However they are worded, all statements below give machine-learned estimates of the named method's results, not calculations or measurements. Some random noise has been added.

For a vacant site bordered by one Ge and three As in substitutional positions in diamond cubic Si (Fd-3m), the total neutral-cluster binding energy expected from ML-HSE06 hybrid DFT is about 5.6 eV.
Entry for the Pt(Ge)–F(Ge) complex in zinc-blende Si₀.₅Ge₀.₅ (F4̄3m, No. 216, chemically ordered alloy): ML-HSE06 hybrid DFT binding energy for neutral defects (> 0 is attractive) = about 1.2 eV.
ML-HSE06 hybrid DFT puts the E_bind for neutral defects (positive means attraction) for Mg_Si–Niᵢ in diamond cubic Si at 1.7 eV.
The ML-HSE06 hybrid DFT prediction for the total complex binding energy (summed formation energies of the neutral constituents minus that of the neutral cluster) of a monovacancy with three Ga substituted in its first shell in diamond-cubic Ge (Fd-3m) is about 1.61 eV.
The table lists the ML-HSE06 hybrid DFT interstitial binding energy (relative to the existing neutral cluster and a distant neutral interstitial, positive if bound) for the defect in diamond cubic Si made by adding a single Hf interstitial to a vacancy with three As on neighbouring lattice sites as 2.46 eV.
[ML-HSE06 hybrid DFT] The total cluster binding energy for the Zn2SiV complex in α-germanium (remark: all defects neutral) is 1.97 eV.
At the ML-HSE06 hybrid DFT level, the E_b (neutral defects, > 0 is attractive) for interstitial Mn next to interstitial S in zinc-blende SiGe (F-43m, an ordered alloy) is about 0.9 eV.
[ML-HSE06 hybrid DFT] The association energy for neutral defects (energy released on pairing) for a pair made of a substitutional Na impurity and a substitutional Sn impurity in Si is 0.41 eV.
The ML-HSE06 hybrid DFT number for the pairing energy (isolated defects minus complex) for neutral pair from neutral constituents of the (In_Ge + Nb_Ge) complex in zinc-blende Si0.5Ge0.5 (compositionally ordered alloy) is 1.3 eV.
Using ML-HSE06 hybrid DFT, we find that the total binding energy (energy released on assembling the neutral cluster from isolated neutral defects) for a complex of one vacancy and two As and two N on adjoining lattice sites in diamond cubic Si (Fd-3m) is about 8.6 eV.
